Surrogate-model predictions

Compound  Symmetry  Case  Functional  Result
antiferrodistortive SrTiO3  -  Se–Sn defect pair (Se_O–Sn_Ti)  surrogate HSE06  binding energy (isolated defects minus complex) for (Se_O–Sn_Ti)⁴⁺ formed from Se_O⁴⁺ + Sn_Ti⁰ -0.05 eV
GaN  -  Y–Fe defect pair (Y_Ga–Fe_i)  ML-predicted HSE06  binding energy (isolated defects minus complex) for Fermi level in the middle of the gap 0.2 eV
WSe2  P6_3/mmc  Br_i diffusion, bulk 2H, q=-1  ML-estimated r²SCAN  migration barrier 1.2 eV
tetragonal GeO2  -  Fe–vacancy defect pair (Fe_Ge–V_O)  surrogate HSE06  binding energy (isolated defects minus complex) for neutral defects 2.28 eV
β-Ga2O3  -  Ti–F defect pair (Ti_Ga–F_i)  estimated HSE06  binding energy (isolated defects minus complex) for Fermi level in the middle of the gap 0.86 eV
tetragonal rutile SnO2  -  Nb–Te defect pair (Nb_Sn–Te_O)  estimated HSE06  binding energy (isolated defects minus complex) for (Nb_Sn–Te_O)⁷⁺ formed from Nb_Sn⁺ + Te_O⁶⁺ -0.9 eV
hexagonal La2O3  -  Ge–Cu defect pair (Ge_La–Cu_i)  ML-HSE06  binding energy (isolated defects minus complex) for (Ge_La–Cu_i)³⁻ formed from Ge_La³⁻ + Cu_i⁰ 1.28 eV
InP  -  Al–Lu defect pair (Al_In–Lu_In)  ML-estimated HSE06  binding energy (isolated defects minus complex) for neutral defects -0.01 eV